# Predictions of a model fitted to DFT for known or invented materials (not first-principles results)

With ML-DFT-r2SCAN, we obtain for CuV₂S₆(101) (space group P1̄) a r2SCAN Ead(CH₃) of 0.57 eV.
With ML-r2SCAN with hybrid band edges, we obtain for the a-TaDyO₄/4H-SiC heterojunction (remark: a learned potential made the glass; this method failed a lab check; 4f levels left out) a conduction-band offset ΔEc (TaDyO₄ minus 4H-SiC) of 0.29 eV.
Calculations on the Al₀.₂₅Ga₀.₇₅As₀.₅P₀.₅/In₀.₆₂₅Al₀.₂₅Ga₀.₁₂₅As₀.₃₁₂₅P₀.₆₈₇₅ heterojunction, (001) orientation, at the in-plane lattice constant of GaAs with ML-HSE06 + spin-orbit coupling (remark: this method failed a lab check) yield a valence band discontinuity ΔEv (positive if higher in Al₀.₂₅Ga₀.₇₅As₀.₅P₀.₅) of 0.04 eV.
With ML-DFT-r2SCAN, we obtain for Cs₂MgBr₄ (space group I4̄) a bulk elastic modulus of 11.0 GPa.
Calculations on La₂MgO₂Se₂(011̄5) (space group R3̄m) with ML-r2SCAN+rVV10 yield an ionisation energy of 4.91 eV.
With ML-DFT-r2SCAN, we obtain for RuAl on β-Ga2O3(001) an interface energy of -0.01 J/m².
With ML-r2SCAN+rVV10 with HSE06 band edges, we obtain for rhodium (001) bonded to carbon (111) (diamond type) an n-type SBH of 4.04 eV.
With ML-DFT-r2SCAN, we obtain for SPd₃Sn (space group Imma) a G-modulus of 25.4 GPa.